{"compound": "film of Al₃Cr on ZrO₂, with 4.5 interfacial O atoms per nm²", "method": "ML-DFT-r2SCAN", "remark": "a learned potential made the glass", "W_sep (unrelaxed) [J m⁻²]": 2.79}
{"compound": "cubic sodium oxide (Na₂O)", "space_group": "Fm3̄m", "system": "temperature: 300", "method": "ML-DFT-r2SCAN", "isotope-pure κph at room temperature, averaged over directions (BTE, r2SCAN) [W/(m K)]": 10.2}
{"compound": "amorphous Si14Ta54Se32", "method": "ML-r2SCAN with HSE06's shift", "remark": "a learned potential made the glass; this method failed a lab check", "predicted Tauc optical gap [eV]": 2.47}
{"compound": "two-layer PtI₂ slab", "method": "ML-r2SCAN+rVV10", "remark": "this method failed a lab check", "work of separation [J m⁻²]": 0.313}